These calculated values have been blurred a little, so none is exact.

Method: approximate HSE06; property: metastable transition level below conduction band (+6/+5); structure: a N dopant on an O site adjacent to an Y dopant on a Hf site in ordered Hf0.5Zr0.5O2 (Pc, No. 7, ordered alloy structure) (remark: the host may rearrange around N_O–Y_Hf(+6); N_O–Y_Hf(+6) may not be converged); value: about 3.9 eV.
Question: For a Na dopant on a Mg site adjacent to an O-site vacancy in MgO (Fm-3m, No. 225), what is the transition level above valence band (+1/0) in approximate r2SCAN? Answer: about 2.16 eV.
With the approximate r²SCAN (Ansatz, unrelaxed) functional, the segregation energy from the bulk for a-Ti0.50Si0.50/Si contact sample 2 with interstitial C in the film (site 3, neighbors: 1 Ti, 4 Si) works out to about 0.38 eV.
Approximate r2SCAN migration barrier (in all three dimensions) for Ti-vacancy-assisted migration of Ti-site Ru in rock-salt TiC (Fm-3m, No. 225) (remark: The search reached its limit of time before it had tried every likely hop, so a lower path is likelier than usual; The C atoms round a vacancy of Ti can bond to each other in many ways, of which a search meets only some): about 5.3 eV.
Q: What is the approximate r²SCAN+rVV10 work of separation for hexagonal La(0001) deposited on rhombohedral ZnSnF6(01-12) (remark: this method failed a lab check: work of separation)? A: 6.39 J/m².
The metastable transition level below conduction band (0/-1) for an Al dopant on a Zr site adjacent to an Y dopant on a Zr site in ordered Hf0.5Zr0.5O2 (Pc, No. 7, ordered alloy structure), according to approximate HSE06, is 4.18 eV.
For the interface of β-(AlxGa1−x)2O3 (x = 0.125) with β-Al0.5In0.25Ga1.25O3 on β-Al0.25Ga1.75O3(010), the approximate dielectric-dependent hybrid with spin–orbit coupling electron barrier from the first layer into the second is about -0.1 eV.
Note on an As dopant on a N site adjacent to a C dopant on a Ga site in wurtzite GaN (P6_3mc, No. 186) (remark: As_N–C_Ga(+5) may not be converged; As_N–C_Ga can rearrange into a lower defect): metastable transition level above valence band (+5/+4) with approximate r2SCAN is -0.3 eV.
Note on a F dopant on an O site adjacent to a Zr dopant on an Al site in alpha-Al2O3 (R-3c, No. 167): binding energy (positive if they attract) (F_O(-1) + Zr_Al(-1) → F_O–Zr_Al(-2)) with approximate PBE0 is about 2.4 eV.
